Values estimated by a neural network for materials that may not exist

- Hg₀.₁₂₅Zn₀.₈₇₅S₀.₆₈₇₅Te₀.₃₁₂₅/MgS₀.₇₅Te₀.₂₅ heterostructure, pseudomorphic on Ge(110): ML-HSE06 with spin–orbit coupling (remark: this method failed a lab check) conduction band offset (second layer relative to the first layer) 0.72 eV